Approximate values from a learned model for possibly hypothetical materials

ML-DFT-r2SCAN run on NiMo2S4 (space group P-3m1, No. 164) finished: resistivity ρ at 300 K = 78 micro-ohm cm
ML-DFT-r2SCAN run on Ag3Au3In (space group Cm, No. 8) finished: formation enthalpy = -0.10 eV/atom